Surrogate-model predictions

- Ir(111) on LaGaO3(010) (orthorhombic perovskite structure): estimated r2SCAN+rVV10 (remark: this method failed a lab check: a work of adhesion's change between two substrates) W_sep 2.21 J/m^2